Neural-network predictions for possibly hypothetical materials (not simulated directly).

nickel monoaluminide (110) bonded to tantalum(V) nitride (011) by ML-r²SCAN+rVV10 (remark: this method failed a lab check) → adhesion energy W$_{ad}$ (capped at twice the metal's surface energy) 1.39 J/m²